Approximate values from a learned model for possibly hypothetical materials

Within ML-r2SCAN with HSE06's shift, Te28As18S28Ge26 glass (remark: a learned potential made the glass; this method failed a lab check) is found to have an estimated Tauc gap of 0.93 eV.